Surrogate-model predictions

With ML-estimated HSE06, we obtain for Li at a site normally held by Hf immediately neighbouring the Sc_Hf substitutional defect in baddeleyite-type HfO2 a complex binding energy for total charge -2 of 0.15 eV.